Surrogate-model predictions

Ca(110)/YRh2(100) by ML-r2SCAN+rVV10 -> ideal work of separation 2.44 J m⁻²
Ti8C5(01-12)/BaNb7O9(001) by ML-r2SCAN+rVV10 -> ideal work of separation 3.08 J m⁻²